Calculated results with some random noise added

AlN (P63mc), migration of interstitial Ga, wurtzite, charge +3 by approximate r2SCAN -> migration energy (within the (0 0 1) plane) 1.34 eV
4H-SiC, O on the C site paired with a C vacancy in the 0 charge state by approximate HSE06 -> long-range migration barrier (within the (0 0 1) plane) 2.98 eV
β-Si3N4 (P63/m), Ge on Si's site next to interstitial H by approximate HSE06 -> binding energy (positive if they attract) (Ge_Si(0) + H_i(+1) → Ge_Si–H_i(+1)) 0.34 eV
anatase (TiO2), F_O-N_O pair by approximate HSE06 -> binding energy (positive if they attract) (between neutral defects) 2.36 eV
HfZrO4 (Pc), migration of interstitial Ca, ordered ferroelectric, charge +2 by approximate r2SCAN (remark: r2SCAN's barrier changed by +0.34 eV from the smaller supercell to the larger, so it may not be converged in the cell's size) -> migration barrier (along [1 0 0]) 2.15 eV
cuprite Cu2O, +2 state of Ca_i by approximate HSE06 -> migration barrier (in all three dimensions) 0.26 eV
h-BN (P63/mmc), C substituting for B in the first coordination shell of Al on the B sublattice by approximate HSE06 -> transition level above valence band (0/-1) 4.46 eV
diamond, C vacancy by approximate HSE06 -> thermodynamic charge transition level (+1/0) from the valence band 0.8 eV
rutile SnO2, nearest-neighbor pair of a missing O atom and Al in place of one Sn atom by approximate HSE06 -> +2/+1 thermodynamic level below the CBM 2.85 eV
monoclinic ZrO2 (P21/c), complex of substitutional calcium on the zirconium sublattice and a tantalum atom occupying a zirconium site by approximate HSE06 (remark: the host may rearrange around Ca_Zr–Ta_Zr(+1); the host may rearrange around Ca_Zr(0)) -> binding energy (positive if they attract) (Fermi level at the host's own trapped hole's level) 0.43 eV
cubic Y2O3 (Ia-3), Si_Y-V_O pair by approximate HSE06 -> CBM-referenced depth of ε(+2/+1) 1.72 eV
zinc-blende CdTe (F-43m), Ga on the Cd site next to Ga at a Cd site by approximate HSE06 -> defect-pair binding energy for Ga_Cd(+1) + Ga_Cd(+1) → Ga_Cd–Ga_Cd(+2) -0.46 eV
polar orthorhombic HfO2, Zr replacing a Hf atom beside substitutional Ta on the Hf sublattice by approximate HSE06 -> fixed-charge binding energy (q = +1) 0.11 eV
α-Al2O3, complex of Mg occupying one Al site and Ti substituting for Al at nearest-neighbour separation by approximate HSE06 -> pair binding energy at total charge +1 0.31 eV
rock-salt MgO, nearest-neighbour pair of one Na atom in place of a host Mg atom and the V_O defect by approximate HSE06 -> E_B (neutral) 4.39 eV
α-quartz SiO2, nearest-neighbor pair of Mg replacing a Si atom and a C_O substitution by approximate HSE06 (remark: C_O–Mg_Si(-4) may not be converged) -> binding energy (Fermi level at the conduction band's bottom) -4.21 eV
CaF2 (Fm-3m), Zr interstitial in charge state +4, fluorite-type by approximate r2SCAN (remark: 2 of the search's elastic bands or relaxations gave no result, which could hide a lower path; In r2SCAN a form with the displaced host atom further from the guest, or the host further rearranged, lies up to 0.8 eV below the lowest compact form; The r2SCAN search in 324 sites also met a path whose top is at only about 2.4 eV; The lowest form's or the saddle's largest moves, in the smaller cell and then in HSE06, add up to over 0.8 Å, so HSE06's value is less sure) -> migration barrier (in all three dimensions) 2.92 eV
hexagonal La2O3 (P-3m1), nearest-neighbor pair of nitrogen at an oxygen site and substitutional fluorine on the oxygen sublattice by approximate HSE06 (remark: a level of F_O(0) may be missing) -> neutral-state association energy 2.95 eV
diamond cubic Si (Fd-3m), vacancy on the Si sublattice immediately neighbouring C on the Si sublattice by approximate HSE06 -> binding energy (positive if they attract) (C_Si(0) + v_Si(+1) → C_Si–v_Si(+1)) 0.2 eV
hafnon, HfSiO4, O vacancy beside substitutional N on the O sublattice by approximate HSE06 -> binding energy of the pair in charge state -3 -0.22 eV
ZrSiO4, S(i) in charge state +2, zircon-type by approximate r2SCAN -> migration barrier (along [0 0 1]) 1.82 eV
InGaZnO4 (P2/m), migration of interstitial Zr, ordered crystalline, charge +4 by approximate HSE06 (remark: In r2SCAN a form with the displaced host atom further from the guest, or the host further rearranged, lies up to 0.9 eV below the lowest compact form) -> diffusion barrier (along [0 1 0]) 1.77 eV
ZnO, substitutional N on the O sublattice diffusing with a O vacancy in charge state +1, wurtzite by approximate HSE06 -> kinetic barrier to long-range diffusion (within the (0 0 1) plane) 1.98 eV
CuAu-type InGaAs2, first-neighbour pair formed by Zn at a site normally held by Ga and the C_As substitutional defect, an ordered alloy by approximate HSE06 -> binding energy (positive if they attract) (C_As(-1) + Zn_Ga(-1) → C_As–Zn_Ga(-2)) -0.79 eV